ML estimates for known or invented materials (not first-principles results)

formula; symmetry; theory; predicted band gap [eV]
BaCa8Mg3Cl24 (barium calcium magnesium chloride); C2/m, no. 12; ML-DFT-HSE06; 6.60